Machine-learning estimates, not calculations

Within ML-estimated HSE06, the Lu_Ga substitutional defect adjacent to Re at a site normally held by Ga in InGaZnO4 (P2/m) (an ordered alloy) (remark: shallow levels aren't counted) is found to have a (+3/+2) level measured from the valence band maximum of 1.78 eV. Within ML-HSE06, F on O's site next to interstitial Mn in anatase TiO2 (remark: shallow levels aren't counted) is found to have a thermodynamic charge transition level (+7/+6) from the valence band of 0.74 eV. Within ML-predicted HSE06, beryllium replacing a zirconium atom paired with tantalum substituting for zirconium in monoclinic ZrO2 (P21/c) (remark: shallow levels aren't counted) is found to have a transition level above valence band (-1/-2) of 4.99 eV. The C_O-Li_Zr complex in HfZrO4 (Pc) (an ordered alloy) was studied in estimated HSE06 (remark: shallow levels aren't counted), where its ε(-3/-5) referenced to the valence band edge equals 4 eV. Within estimated HSE06, substitutional Mo on the Ga sublattice beside substitutional Mg on the Ga sublattice in monoclinic Ga2O3 (remark: shallow levels aren't counted) is found to have an energy of the +2/+1 transition above the valence band top of 1.73 eV. W on Si's site next to interstitial Si in silicon was studied in ML-estimated HSE06 (remark: shallow levels aren't counted), where its ε(+2/+1) − E_V equals 0.06 eV. Within ML-HSE06, P substituting for Se beside F in place of one Se atom in bulk 2H-WSe2 (remark: shallow levels aren't counted) is found to have a transition level above valence band (0/-1) of 1.25 eV. The 1NN complex of the O_C substitutional defect with one C atom in an interstitial position in cubic diamond (C) was studied in ML-predicted HSE06 (remark: shallow levels aren't counted), where its thermodynamic charge transition level (+2/+1) from the valence band equals 0.31 eV. Within surrogate HSE06, the Sc_W-O_i pair in 2H-WS2 (remark: shallow levels aren't counted) is found to have a transition level for 0/-1 relative to the VBM of 0.15 eV. Within ML-predicted HSE06, P on the Hf sublattice paired with an extra F atom between lattice sites at nearest-neighbour distance in monoclinic HfO2 (remark: shallow levels aren't counted) is found to have a ε(+1/0) above the valence band maximum of 0.94 eV. A nearest-neighbor pair of titanium on the calcium site and substitutional chlorine on the fluorine sublattice in fluorite CaF2 was studied in ML-estimated HSE06 (remark: shallow levels aren't counted), where its thermodynamic +2/+1 level above the valence band equals 4.52 eV. C occupying one O site next to the Se_O substitutional defect in rock-salt MgO was studied in ML-predicted HSE06 (remark: shallow levels aren't counted), where its +1/0 level, VBM-referenced equals 2.51 eV. The Si_Ga-V_Ga complex in wurtzite GaN was studied in ML-estimated HSE06 (remark: shallow levels aren't counted), where its +1/0 ionization level above the VBM equals 0.96 eV. Fe occupying one Al site immediately neighbouring a single Ca atom replacing Al in α-Al2O3 (R-3c) was studied in ML-HSE06 (remark: shallow levels aren't counted), where its +2/+1 level, VBM-referenced equals 0.24 eV. Bi on Ge's site next to interstitial Cl in diamond-cubic Ge was studied in surrogate HSE06 (remark: shallow levels aren't counted), where its thermodynamic charge transition level (+1/0) from the valence band equals 0.4 eV. The O-on-Ge substitution paired with O at an interstitial site at nearest-neighbour distance in SiGe, ordered as zinc blende (the real alloy is random) was studied in estimated HSE06 (remark: shallow levels aren't counted), where its (0/-2) level measured from the valence band maximum equals 1.06 eV. Au on Si's site next to Ga on C's site in 4H-SiC was studied in ML-estimated HSE06 (remark: shallow levels aren't counted), where its +1/0 charge-state transition energy above the VBM equals 0.67 eV. A nearest-neighbor pair of N substituting for Sb and B replacing a Ga atom in zinc-blende GaSb (F-43m) was studied in surrogate HSE06 (remark: shallow levels aren't counted), where its 0/-2 thermodynamic level (from VBM) equals 0.53 eV. As on O's site next to Zn on In's site in c-In2O3 was studied in ML-HSE06 (remark: shallow levels aren't counted), where its transition level above valence band (+2/0) equals 2.21 eV. A Ta_B substitution beside Br at a N site in hexagonal BN was studied in ML-HSE06 (remark: shallow levels aren't counted), where its +3/+2 level, VBM-referenced equals 1.19 eV. Within ML-predicted HSE06, the nearest-neighbour configuration of C substituting for Ge and interstitial K in rutile GeO2 (remark: shallow levels aren't counted) is found to have a +1/-1 charge-state transition energy above the VBM of 3.67 eV. The Hf_Si-Mn_i pair in hafnon (HfSiO4) was studied in ML-estimated HSE06 (remark: shallow levels aren't counted), where its -1/-2 level, VBM-referenced equals 6.69 eV. Within estimated HSE06, Se substituting for N next to the Si monovacancy in beta-Si3N4 (remark: shallow levels aren't counted) is found to have a +2/+1 thermodynamic level (from VBM) of 0.12 eV. Within ML-estimated HSE06, indium in place of one zinc atom next to a carbon interstitial in cubic ZnSe (remark: shallow levels aren't counted) is found to have a thermodynamic 0/-1 level above the valence band of 2.37 eV. B on Ga's site next to a vacancy of In in In0.5Ga0.5As, with In and Ga in alternate (001) planes (the real alloy is mostly random) was studied in estimated HSE06 (remark: shallow levels aren't counted), where its ε(0/-1) above the valence band maximum equals 0.1 eV. Within ML-HSE06, C on S's site next to Si on Mo's site in 2H-MoS2 (P63/mmc) (remark: shallow levels aren't counted) is found to have a ε(-1/-2) above the valence band maximum of 0.95 eV. The Al monovacancy immediately neighbouring a single Mn interstitial in w-AlN was studied in ML-estimated HSE06 (remark: shallow levels aren't counted), where its ε(+1/0) above the valence band maximum equals 1.91 eV. Within surrogate HSE06, a nearest-neighbor pair of a P_Ce substitution and a niobium atom occupying a cerium site in ceria (CeO2) (remark: shallow levels aren't counted) is found to have a transition level above valence band (-2/-3) of 3.46 eV. Within ML-estimated HSE06, Cd on In's site next to Ga on P's site in zinc-blende InP (F-43m) (remark: shallow levels aren't counted) is found to have a transition level above valence band (+3/+1) of 0.41 eV. The C_Te-F_i pair in zinc-blende ZnTe was studied in ML-HSE06 (remark: shallow levels aren't counted), where its -1/-2 thermodynamic level (from VBM) equals 1.13 eV. The nearest-neighbour pair of the Cu_i defect and Cr at an interstitial site in wurtzite BeO was studied in ML-HSE06 (remark: shallow levels aren't counted), where its transition level above valence band (-2/-3) equals 9.16 eV. Co at an interstitial site in the first coordination shell of La at a site normally held by Y in bixbyite Y2O3 was studied in ML-predicted HSE06 (remark: shallow levels aren't counted), where its +2/+1 level relative to the VBM equals 2.35 eV.